formula, space group, system, functional, ionization potential [eV]
Au3Rb2CsSb2 (10-110), "R-3m, No. 166", from the bulk band edges, ML-r²SCAN, 3.23
SrCa7Tl4C4O22, P1, "(001) surface, from the bulk band edges", ML-HSE06, 6.31